# Approximate values from a learned model

## orthorhombic Sr3As4(010) on a tetragonal CuInSe2(101) substrate
ML-r2SCAN+rVV10 with HSE06 band edges results
valence band offset of Sr3As4 with respect to CuInSe2: 0.28 eV

## RbGdMgGa2HgSe7 [Cmcm]
ML-r2SCAN+rVV10 and PBEsol results
high-frequency dielectric constant: 6.96

## CaLa3Ni intermetallic [C2/m]
ML-r2SCAN results
bulk resistivity at room temperature: 170 uOhm cm

## beryllium in copper at 850 K
ML-r2SCAN results
free energy change per solute atom on segregation from the bulk to grain boundaries: -0.40 eV